{"formula": "Mg9Sc2GaN9", "sg": "P4/mmm", "case": "neutral vacant nitrogen site, N-rich chemical potentials", "xc": "ML-DFT (r2SCAN)", "defect formation energy [eV]": 1.85}
{"formula": "CuSb4AuSe8", "sg": "R-3", "case": "neutral vacant gold site, Au-rich chemical potentials", "xc": "ML-r2SCAN+rVV10", "defect formation energy [eV]": 0.78}
{"formula": "Ag3Cr2Al18", "sg": "Fd-3m", "case": "neutral vacant silver site, Ag-rich chemical potentials", "xc": "ML-DFT (r2SCAN)", "defect formation energy [eV]": 0.55}
{"formula": "MoHf3N4", "sg": "Cmmm", "case": "neutral vacant nitrogen site, N-rich chemical potentials", "xc": "ML-DFT (r2SCAN)", "defect formation energy [eV]": 2.09}
{"formula": "Sc3Pb2N2", "sg": "R-3m", "case": "neutral N vacancy, N-rich", "xc": "ML-DFT (r2SCAN)", "defect formation energy [eV]": 4.15}
{"formula": "platinum manganese (MnPt)", "sg": "Pm-3m", "case": "neutral vacant platinum site, Pt-rich chemical potentials", "xc": "ML-DFT (r2SCAN)", "defect formation energy [eV]": 2.06}
{"formula": "Cs2Li2B2P4O15", "sg": "P-1", "case": "neutral vacant oxygen site, O-rich chemical potentials", "xc": "ML-DFT (r2SCAN)", "defect formation energy [eV]": 4.36}
{"formula": "LaOsAs", "sg": "P-62m", "case": "neutral vacant lanthanum site, La-rich chemical potentials", "xc": "ML-DFT (r2SCAN)", "defect formation energy [eV]": 3.28}
{"formula": "V4SiC2", "sg": "Cmcm", "case": "neutral vacant vanadium site, V-rich chemical potentials", "xc": "ML-DFT (r2SCAN)", "defect formation energy [eV]": 2.72}
{"formula": "(NO)2(S2O7)", "sg": "C2/c", "case": "neutral vacant oxygen site, O-rich chemical potentials", "xc": "ML-DFT (r2SCAN)", "defect formation energy [eV]": 1.04}
{"formula": "BaCa2MgSi2O8", "sg": "P-3m1", "case": "neutral vacant calcium site, Ca-rich chemical potentials", "xc": "ML-DFT (r2SCAN)", "defect formation energy [eV]": 9.88}
{"formula": "Ba3Te3O6(BO3)2", "sg": "P-62m", "case": "neutral vacant oxygen site, O-rich chemical potentials", "xc": "ML-DFT (r2SCAN)", "defect formation energy [eV]": 2.90}
{"formula": "MnFeCrO4", "sg": "P4122", "case": "neutral vacant oxygen site, O-rich chemical potentials", "xc": "ML-r2SCAN+U", "defect formation energy [eV]": 4.97}
{"formula": "ScNi2P2", "sg": "P4/nmm", "case": "neutral vacant scandium site, Sc-rich chemical potentials", "xc": "ML-r2SCAN+rVV10", "defect formation energy [eV]": 3.66}
{"formula": "AgZn2ScS4", "sg": "I-4", "case": "neutral vacant sulfur site, S-rich chemical potentials", "xc": "ML-r2SCAN+rVV10", "defect formation energy [eV]": 3.25}
{"formula": "Y3Ti9Cu2Ir3", "sg": "P-1", "case": "neutral vacant titanium site, Ti-rich chemical potentials", "xc": "ML-DFT (r2SCAN)", "defect formation energy [eV]": 1.74}